CdHg₂S₃ (space group Cmc2₁); ML-r2SCAN+rVV10 and r2SCAN; electron polaron mass: 0.070 m_e
LiCa4GaAs4 (space group P21); ML-r2SCAN; electron polaron mass: 0.67 m_e
CdCu₂Ge₃S₈ (space group P2); ML-r2SCAN+rVV10 and r2SCAN; electron polaron mass: 0.238 m_e
Ag₅F₈In (space group I4̄m2); ML-r2SCAN; electron polaron mass: 0.89 m_e
BHO₅S (space group C2/c); ML-r2SCAN; electron polaron mass: 0.96 m_e
BeHgTe₂ (space group Pna2₁); ML-r2SCAN; electron polaron mass: 0.270 m_e
AlMgO₆SiY (space group Ibca); ML-r2SCAN; electron polaron mass: 0.77 m_e
AuCa₂Sb (space group Fm3̄m); ML-r2SCAN+rVV10 and r2SCAN; electron polaron mass: 0.134 m_e
zircon-type thulium orthovanadate; ML-r2SCAN; electron polaron mass: 2.10 m_e
Rb2ZnGe (space group Cmcm); ML-r2SCAN; electron polaron mass: 0.59 m_e
CaZn3(CO3)4 (space group P21); ML-r2SCAN; electron polaron mass: 2.11 m_e
BaMg5As4 (space group P-3m1); ML-r2SCAN; electron polaron mass: 0.57 m_e
S₃SbY (space group P2₁/m); ML-r2SCAN+rVV10 and r2SCAN; electron polaron mass: 0.77 m_e
K2CuH2F8 (space group P21/c); ML-r2SCAN; electron polaron mass: 14.0 m_e
Cl₂CsCu₂I (space group P2₁/m); ML-r2SCAN+rVV10 and r2SCAN; electron polaron mass: 0.61 m_e
Al₅AuS₈ (space group F4̄3m); ML-r2SCAN; electron polaron mass: 0.281 m_e